Within ML-r2SCAN+rVV10, the tetragonal TiAl₃ (001)/hexagonal Ti₅Si₃ (101̄0) interface (remark: this method failed a lab check) is found to have a work of separation of 3.97 J/m2.